compound	symmetry	case	functional	surface energy [J/m²]
RbSbS2	P-1	(010) surface	ML-r2SCAN+rVV10	0.27
ZrCr7 intermetallic	P4/mmm	(1 0 0)-oriented surface	ML-r2SCAN	2.03
ScCoAl intermetallic	P21/m	(1 0 1)-oriented surface	ML-r2SCAN	1.64
CsIr4Ga2Au2	P4/nmm	(001) surface	ML-r2SCAN+rVV10	0.29
Zr30BeIn4Bi18Sc	P31m	(2-1-11) surface	ML-PBEsol	1.32
HfSi3S8(1 0 -1) surface	P21	-	ML-r2SCAN+rVV10	0.23
La2Be2CrSi (lanthanum beryllium chromium silicide)	P-6m2	(10-10)-oriented surface	ML-r2SCAN	1.23
GdNiSn2 intermetallic	Pnma	(1 0 0)-oriented surface	ML-r2SCAN	1.07